Estimated by a model fitted to DFT

| Compound | Space group | System | Functional | Association energy (positive if bound) for Ge_Si^{0} + O_C^{0} ⇌ (Ge_Si–O_C)^{0} [eV] |
|---|---|---|---|---|
| 3C-SiC | F-43m | Ge on Si's site next to O on C's site | estimated HSE06 hybrid DFT | 0.31 |